1. β-Al0.25In0.25Ga1.5O3/β-Al0.75Ga1.25O3 on β-Al1.5Ga0.5O3(−201): an ML model of a dielectric-dependent hybrid with spin–orbit coupling (remark: this method failed a lab check) conduction-band offset (β-Al₀.₇₅Ga₁.₂₅O₃ minus β-Al₀.₂₅In₀.₂₅Ga₁.₅O₃) 0.62 eV
2. amorphous Ge30In24Se46: ML-r2SCAN+rVV10 (remark: a learned potential made the glass) formation energy relative to the pure elements -0.28 eV/atom
3. Na4Li8Hg3Sb [P63mc]: ML-r²SCAN shear modulus 11.2 GPa
4. a-(Bi₂O₃)₀.₃₂₈(TiO₂)₀.₄₇₃(Nb₂O₅)₀.₁₉₈: ML-r2SCAN+rVV10 (remark: a learned potential made the glass) elastic modulus 72 GPa